Surrogate-model predictions

Crystal; Functional; Remark; Result
Pnma NiGe(001) on P63/mmc Ti(0001); ML-predicted r2SCAN+rVV10; -; interface separation energy 3.84 J/m^2
Yb(111) (Fm-3m)/DyH₂(111) (Fm-3m) interface; ML-predicted r2SCAN+rVV10; -; interface separation energy 1.46 J/m^2
RuAl(100) (Pm-3m)/SrPd₂(100) (Fd-3m) interface; ML-predicted r2SCAN+rVV10; -; interface separation energy 2.95 J/m^2
LuIr₂(111) (Fd-3m)/CaAl₄O₇(100) (C2/c) interface; ML-predicted r2SCAN+rVV10; this method failed a lab check: work of separation; interface separation energy 1.68 J/m^2
P63/mmc Nb2GaC(0001) on Pm-3m ScAl3(111); ML-predicted r2SCAN+rVV10; -; interface separation energy 3.71 J/m^2
Ni₃Se₂(10-11) (R32)/MnBi(10-10) (P6₃/mmc) interface; ML-predicted r2SCAN+rVV10; -; interface separation energy 0.86 J/m^2
Si(111) (Fd-3m)/LiF(100) (Fm-3m) interface; ML-predicted r2SCAN+rVV10; -; interface separation energy 0.41 J/m^2
TiAl(101) on top of Ta₃N₅(011) (pseudobrookite type); ML-predicted r2SCAN+rVV10; this method failed its lab check; work of interfacial separation per unit area 2.4 J/m^2
TaB(010) (Cmcm)/BAs(100) (F-43m) interface; ML-predicted r2SCAN+rVV10; this method failed a lab check: work of separation; interface separation energy 4.37 J/m^2
Fm-3m Au(111) on Cmcm CaTi2O4(001); ML-predicted r2SCAN+rVV10; -; interface separation energy 2.02 J/m^2
NiB(010) (Cmcm)/Na(111) (Im-3m) interface; ML-predicted r2SCAN+rVV10; -; interface separation energy 1.38 J/m^2
Os(0001) (P6₃/mmc)/Nb₂GaC(10-10) (P6₃/mmc) interface; ML-predicted r2SCAN+rVV10; -; interface separation energy 2.92 J/m^2
I4/mmm TiH2(112) on I-42d AgAlTe2(110); ML-predicted r2SCAN+rVV10; this method failed a lab check: work of separation; interface separation energy 1.02 J/m^2
Ru₅Si₃(100) (Pbam)/Zr₃AlN(001) (Cmcm) interface; ML-predicted r2SCAN+rVV10; -; interface separation energy 4.38 J/m^2
ZrGe₂(021) (Cmcm)/MnPt(110) (P4/mmm) interface; ML-predicted r2SCAN+rVV10; -; interface separation energy 2.8 J/m^2
LaPt₂(111) (Fd-3m)/RhTe(10-10) (P6₃/mmc) interface; ML-predicted r2SCAN+rVV10; -; interface separation energy 2.22 J/m^2